Estimates from a network trained on simulations for known or invented materials (not simulated directly).

formula & space group & theory & isotope-pure κ$_{ph}$ at room temperature, averaged over directions (BTE, r2SCAN) [W/(m K)] \\
\hline
VFe$_{15}$P$_{64}$ & #5 & ML-r²SCAN & 24 \\